# Surrogate-model predictions for materials that may not exist

* Ti₃B₂Sb(PO₄)₆ [#146]: ML-r²SCAN+U shifted to the HSE06 gap n(589 nm) 1.77
* Cs4ScNp3S8 [R-3m]: ML-r²SCAN+rVV10 shifted to the HSE06 gap n(589 nm) 2.53
* C₆H₁₀Br₄FeN₂ [#11]: ML-r²SCAN+rVV10 shifted to the HSE06 gap n(589 nm) 1.81
* Ra2CePtO6 [Fm-3m]: ML-r²SCAN shifted to the HSE06 gap n(589 nm) 2.44
* Si₁₄H₁₅ClIr₂O [#2]: ML-r²SCAN+rVV10 shifted to the HSE06 gap n(589 nm) 2.66
* Ce2O2BrCl [P4mm]: ML-r²SCAN+rVV10 shifted to the HSE06 gap n(589 nm) 2.00
* RbV(BO₃)₂ [#15]: ML-r²SCAN shifted to the HSE06 gap n(589 nm) 1.88
* Mg₅SnBr₁₂ [#12]: ML-r²SCAN+rVV10 shifted to the HSE06 gap n(589 nm) 2.00
* Cs₃Sr₂UTe₆ [#12]: ML-r²SCAN+rVV10 shifted to the HSE06 gap n(589 nm) 2.63
* FrRbS [#62]: ML-r²SCAN shifted to the HSE06 gap n(589 nm) 2.04
* ordered Ba₀.₅Sr₁.₅PuGaH₆ [#198]: ML-r²SCAN shifted to the HSE06 gap n(589 nm) 2.79
* Rb₄Eu₂UGe₄O₁₆ [#2]: ML-r²SCAN shifted to the HSE06 gap n(589 nm) 1.73
* RbKBeBr4 [P21/m]: ML-r²SCAN+rVV10 shifted to the HSE06 gap n(589 nm) 1.74
* C20H22F6S2Sb [P-1]: ML-r²SCAN+rVV10 shifted to the HSE06 gap n(589 nm) 1.93
* RbPb₂P₅O₁₅ [#7]: ML-r²SCAN shifted to the HSE06 gap with spin–orbit coupling n(589 nm) 1.73
* Nb₂Fe₂BiSb [#6]: ML-r²SCAN shifted to the HSE06 gap n(589 nm) 6.23
* Ca3SnGeH4O9 [P31m]: ML-r²SCAN+rVV10 shifted to the HSE06 gap n(589 nm) 1.72
* Ca₃NF₃ [#221]: ML-r²SCAN shifted to the HSE06 gap n(589 nm) 1.79
* rubidium orthovanadate (Rb₃VO₄) [#62]: ML-r²SCAN+U shifted to the HSE06 gap n(589 nm) 1.75
* Li2KScBr6 [Fm-3m]: ML-r²SCAN+rVV10 shifted to the HSE06 gap n(589 nm) 1.83
* SrFe2O4 [Fd-3m]: ML-r²SCAN+U shifted to the HSE06 gap n(589 nm) 2.16
* NpCd₃Si₁₅As₁₄ [#146]: ML-r²SCAN shifted to the HSE06 gap n(589 nm) 4.09
* Na₄LiTl₄Ag₇Cl₂₄ [#14]: ML-r²SCAN+rVV10 shifted to the HSE06 gap n(589 nm) 2.20
* KNaPdF₆ [#149]: ML-r²SCAN shifted to the HSE06 gap n(589 nm) 1.55